formula; space group; case; functional; remark; result
AlxGa1−xSb (x = 0.5)/InxAl1−xAs (x = 0.875) interface (substrate: InP(110)); -; -; ML-HSE06 + spin-orbit coupling; this method failed a lab check; barrier height for electrons going from Al0.5Ga0.5Sb to In0.875Al0.125As -0.68 eV
cobalt gallium boride (Co21Ga2B6); Fm-3m; -; ML-DFT-r2SCAN; -; estimated bandgap energy 0.00 eV
zinc ruthenium telluride (ZnRuTe4); P2/c; (100) slab; ML-DFT-r2SCAN; -; work function Φ 4.91 eV
amorphous silicon lanthanum oxynitride (La/(Si+La) = 0.35, N/(N+O) = 0.21); -; -; ML-DFT-r2SCAN; a learned potential made the glass; formation energy E_f -2.80 eV atom⁻¹
InP/GaP1−xSbx (x = 0.8125) interface (substrate: GaAs0.375Sb0.625(110)); -; -; ML-HSE06 + spin-orbit coupling; this method failed a lab check; barrier height for electrons going from InP to GaP0.1875Sb0.8125 0.48 eV
hydrogen in tantalum at 800 K; -; -; ML-DFT-r2SCAN; -; free energy of solute segregation to grain boundaries -0.59 eV
amorphous Si75Al18Y7 oxynitride with 35% N; -; -; ML-r2SCAN+rVV10; a learned potential made the glass; mass density 2.94 g/cc
amorphous aluminum yttrium hafnium oxynitride (Y/(Al+Y+Hf) = 0.24, Hf/(Al+Y+Hf) = 0.13, N/(N+O) = 0.26); -; -; ML-r2SCAN+rVV10; a learned potential made the glass; ΔE_f -2.90 eV atom⁻¹
La2Mg3SiP6; Pnma; (210) slab; ML-r2SCAN+rVV10; -; E_vac − E_VBM 4.30 eV
intermetallic Ga8Fe9Co12Au3; P-4m2; -; ML-DFT-r2SCAN; -; rigidity modulus 67 GPa
CsAsSe2; Pc; -; ML-r2SCAN+rVV10; -; rigidity modulus 6.3 GPa
Ta(110)–monolayer HfSe2 interface; -; -; ML-r2SCAN+rVV10; -; unrelaxed W_sep 1.86 J/m^2